Estimates for ideal, clean interfaces

| compound | method | remark | ideal work of separation [J m⁻²] |
|---|---|---|---|
| monoclinic MoO2(010)/trigonal MgO2H2(0001) | surrogate r²SCAN+rVV10 | this method failed a lab check: work of separation | 0.8 |